Formula  Symmetry  System  Theory  Remark  Result
CuRhSe2  P21/m  -  ML-r2SCAN+rVV10  -  estimated bandgap 0.34 eV
Cu2MgSiTeSe3  Cm  Al on Mg's site  ML-DD-RSH-CAM  further charges may be stable  (0/+) level relative to the valence band maximum 1.92 eV
Se2H12Br6O6S2Zn  Fdd2  -  ML-DFT-HSE06  -  estimated bandgap 4.23 eV
SnBiP2  R-3m  -  ML-DFT-r2SCAN  -  bulk resistivity at room temperature 15.0 μΩ-cm
Y2Ga3Al3(BO3)8  P1  -  ML-DFT-r2SCAN  -  estimated bandgap 5.78 eV
B35O3N33  P3m1  -  ML-DFT-r2SCAN  -  incompressibility 220 GPa
Al0.25Ga0.75Sb/In0.8125Al0.1875As on In0.875Ga0.125As(110)  -  -  ML-HSE06 with spin–orbit coupling  this method failed a lab check  VBO (first layer − the second layer) 0.72 eV
MgW5(100) slab  Cmmm  -  ML-DFT-r2SCAN  -  WF 4.68 eV
TbIn2SBr2Cl5  R-3m  -  ML-DFT-HSE06  4f levels left out  estimated bandgap 3.77 eV
C2H5CsN3O4PS  P-1  neutral P-site vacancy, phosphorus-rich environment  ML-r2SCAN+rVV10  -  formation energy E_f 6.46 eV
Pt2SbS6(20-1) slab  C2/m  -  ML-r2SCAN+rVV10  -  surface formation energy 0.19 J/m^2
Y12Te5S5  C2/m  -  ML-DFT-PBEsol  -  incompressibility 75 GPa
amorphous Mo43B38Al19 oxynitride with 30% N  -  -  ML-r2SCAN+rVV10  a learned potential made the glass  ρ 4.12 g cm⁻³
FeGa3  P42/mnm  neutral Fe vacancy, Fe-rich  ML-DFT-r2SCAN  -  formation energy E_f 2.17 eV
CoIr3  Cmmm  Co and Ir on each other's sites, charge: 0  ML-DFT-r2SCAN  -  antisite pair formation energy (nearby sites) 0.04 eV
Cs2KTlCl6  P21/c  -  ML-r2SCAN+rVV10  -  hole mass 9.3 m_0
CaV2O6  C2/m  -  ML-DFT-HSE06  -  E_form -2.70 eV per atom
Ba5Pd2AlO11  Pnma  -  ML-DFT-r2SCAN  -  E_form -2.29 eV per atom
CaPbAlNbO6  R3  -  ML-DFT-r2SCAN  -  high-frequency dielectric constant ε_∞ (r2SCAN) 5.08
Mg12Sc13Al2Pd15  Amm2  -  ML-DFT-r2SCAN  -  rigidity modulus 28.0 GPa
Mn9Re4Co  P63/mmc  -  ML-DFT-r2SCAN  -  E_form 0.06 eV per atom
monoclinic TmO(OH)  -  (101) face, from the bulk band edges  ML-DFT-r2SCAN  4f levels left out  ionization potential 5.87 eV
As in Mo at 850 K  -  -  ML-DFT-r2SCAN  -  free energy of solute segregation to grain boundaries -1.18 eV
AlNi7(112) slab  P4/mmm  -  ML-DFT-r2SCAN  -  WF 4.87 eV
Ag3VSe3S  R3m  S interstitial  ML-r2SCAN+rVV10 with HSE06 band edges  further charges may be stable  (-/0) level relative to the valence band maximum 1.05 eV
46.4SiO2-34.5ZrO2-9.5B2O3-9.5P2O5 glass (mol%)  -  -  ML-r2SCAN with HSE06's shift  a learned potential made the glass; this method failed a lab check  estimated E_Tauc 5.87 eV
Ti3Rh2Pd2  C2/m  -  ML-DFT-r2SCAN  -  plasma energy 2.77 eV
Hg0.25Cd0.75Te/CdTe on Cd0.1875Mg0.8125Te(001)  -  -  ML-HSE06 with spin–orbit coupling  this method failed a lab check  VBO (first layer − the second layer) 0.14 eV
Y3Mn5Nb2CrB3  P4/mbm  -  ML-DFT-r2SCAN  -  E_form -0.17 eV per atom
Ni6GaO8  Fm-3m  neutral Ga-site vacancy, gallium-rich environment  ML-DFT-r2SCAN  -  formation energy E_f 6.59 eV
Ga(111) [Cmce]/Cu3TaSe4(100) [P-43m] junction  -  -  ML-r2SCAN+rVV10  this method failed a lab check  W_sep 0.86 J/m^2
HfCo3N4  Cmmm  -  ML-DFT-r2SCAN  -  bulk resistivity at room temperature 49 μΩ-cm